compound, symmetry, functional, elastic shear modulus [GPa]
K2SnS3, #12, ML-r²SCAN, 10.8